Estimates from a network trained on simulations (not first-principles results).

With ML-r2SCAN+rVV10, we obtain for the (11-1) facet of RbHgBiSe3 (P21/c, No. 14) a surface energy γ of 0.35 J/m^2.
With ML-r2SCAN, we obtain for melt-quenched amorphous FeAlY (atomic ratio Fe:Al:Y = 42:33:25) (remark: a learned potential made the glass) a formation energy E_f of -0.09 eV/atom.
With ML-r2SCAN+rVV10 with HSE06 band edges, we obtain for Nb on Mo's site in MoTe2 (P63/mmc) (remark: further charges may be stable) a (-1/0) thermodynamic transition level above the valence band edge of 0.15 eV.
Calculations on amorphous Ti41C47N12 at 2.439 g/cm³ with ML-r2SCAN (remark: a learned potential made the glass) yield a total dielectric constant (electronic + ionic) of 17.7.